- Ba3TaO6 in C2/m, (001) surface: ML-r2SCAN surface energy 0.5 J/m2